Zn-Ga-Al compound Zn₃Ga₃Al in R3̄, (112̄3)-oriented surface by ML-r²SCAN => surface energy 0.59 J/m²
P63/mmc Mg(10-11) on P42/mnm SnO2(100) by ML-r2SCAN+rVV10 (remark: this method failed a lab check) => work of separation 3.33 J/m²
GaN(0001̄)/MoNi₃ interface by ML-r²SCAN => interface energy 2.13 J/m²
A15 IrMo₃(100) surface by ML-PBEsol => work function 4.60 eV
GaAs(110)/MoNi₃ interface by ML-r2SCAN with HSE06 band edges (remark: this method failed a lab check) => electron barrier 0.56 eV
P-6m2 MoP(0001) on Fm-3m Rb2Te(111) by ML-r2SCAN+rVV10 (remark: this method failed a lab check) => work of separation 0.77 J/m²
YPtAu4 in P2/m by ML-r²SCAN => predicted band gap 0.00 eV
Si(001)/Co₂Si interface, with Ir segregation by ML-r²SCAN => interface energy 0.46 J/m²
CaBe8Cd7Sn16As32 in P-4, (001) surface by ML-r²SCAN => surface energy 0.75 J/m²
Ba-Mg-Zn-Bi compound Ba₆Mg₃ZnBi₈ in P1 by ML-r2SCAN+rVV10 (remark: without LO-TO splitting) => highest zone-center phonon frequency 236 cm⁻¹
cobalt containing dissolved carbon at 600 kelvin by ML-r²SCAN => free energy of segregation to grain boundaries -0.67 eV
iridium aluminum carbide Ir₂Al₂C₃ in C2/m by ML-r²SCAN => predicted band gap 0.00 eV
4H-SiC(0001)/Ti₃Au interface by ML-r2SCAN with HSE06 band edges (remark: this method failed a lab check) => electron barrier 1.01 eV
indium in I4/mmm, dilute-limit Ta incorporation by ML-r²SCAN => heat of solution from its element 1.89 eV
YRh2 on AlAs(110) by ML-r²SCAN => interface energy 0.33 J/m²
Si₃N₄(101̄0) [P31c]/MgH₂(101) [P4₂/mnm] heterointerface, fit 3 by ML-r2SCAN+rVV10 with HSE06 band edges => valence offset (film less substrate) 0.59 eV